ML-r2SCAN+U, with HSE06's ε∞ predicts that Sr2NiUO6 (Fm-3m) has an ε(0) of 17.1.
ML-r2SCAN gives monoclinic Sr3Ca3Ti2Ge4O18 (P2_1, #4) a rigidity modulus of 57 GPa.
ML-r2SCAN predicts that monoclinic BaCu3Ge2 (C2/m, #12) has a formation energy of -0.25 eV atom⁻¹.
ML-r2SCAN gives tetragonal ZrSc2NbAl2Pt (P4/mmm, #123) a rigidity modulus of 48.2 GPa.
ML-PBEsol gives orthorhombic YScB4 (Immm, #71) an intrinsic resistivity at 300 K of 11.3 μΩ·cm.
ML-r2SCAN and r2SCAN+rVV10 predicts that La4N2O3 (Cc) has an ε∞ of 5.64.
ML-r2SCAN+rVV10 predicts that Im-3m Ta(110) on I-42d CuInS2(101) (remark: this method failed a lab check) has an interface separation energy of 3.06 J/m^2.
ML-r2SCAN+rVV10 gives amorphous Sb52As7Ge41 (remark: a learned potential made the glass) a mass per unit volume of 5.81 g/cm3.
ML-r2SCAN predicts that the Nb impurity in Au at T = 600 K has a segregation free energy at grain boundaries (ΔF_seg) of -0.20 eV.
ML-HSE06 + SOC gives the junction between Al0.0625Ga0.9375As0.625P0.375 and InAlP (In fraction 0.875) on GaAs(001) (remark: this method failed a lab check) an Ev(Al0.0625Ga0.9375As0.625P0.375) - Ev(In0.875Al0.125P) of 0.26 eV.
ML-r2SCAN+rVV10 predicts that P63/mmc Cr2AlC(0001) on P63mc MgTe(10-10) (remark: this method failed a lab check) has an interface separation energy of 1.81 J/m^2.
ML-r2SCAN predicts that La2Ge3 (Immm) has a plasma frequency of 3.31 eV.
ML-HSE06 predicts that Mg on the In site (Mg(In)) in monoclinic InAl7N8 (Cm, #8) (remark: further charges may be stable) has a (0/1-) level relative to the valence band maximum of 0.63 eV.
ML-r2SCAN+rVV10 predicts that CaLa2Bi9 (P4/mmm) has a plasma frequency of 5.60 eV.
ML-r2SCAN with HSE06's shift predicts that amorphous silicon lutetium oxynitride (Lu/(Si+Lu) = 0.16, N/(N+O) = 0.64) (remark: a learned potential made the glass; this method failed a lab check) has a predicted Tauc gap of 4.62 eV.
ML-r2SCAN with HSE06 band edges predicts that Y3Si5 on 4H-SiC(000-1) (remark: this method failed a lab check) has an n-type Schottky barrier height of 2.08 eV.